Estimated by a model fitted to DFT

Crystal & Functional & Remark & Work of separation [J/m2] \\
\hline
Ag$_2$F (10$\bar{1}$0)/MnIr (101) interface & ML-predicted r2SCAN+rVV10 & - & 2.28 \\
TiAl(101) on V2O5(001) (shcherbinaite structure) & ML-predicted r2SCAN+rVV10 & this method failed a lab check: a work of adhesion's change between two substrates & 3.06 \\
Ti$_9$Se$_2$ (100)/AlB2-type YSi$_2$ (11$\bar{2}$0) interface & ML-predicted r2SCAN+rVV10 & - & 2.94 \\
NdSb (100)/TaB (111) interface & ML-predicted r2SCAN+rVV10 & - & 2.09 \\
P63/mmc MgMoN2(0001) on P63/mmc WSe2(0001) & ML-predicted r2SCAN+rVV10 & - & 1.02 \\
RuAs$_2$ (001)/CaTa$_4$O$_{11}$ (11$\bar{2}$0) interface & ML-predicted r2SCAN+rVV10 & - & 1.18 \\
ScB$_2$ (10$\bar{1}$1)/NbIr (101) interface & ML-predicted r2SCAN+rVV10 & - & 4 \\
Pmmn Cu3Al(100) on Cmcm NiB(010) & ML-predicted r2SCAN+rVV10 & - & 2.96 \\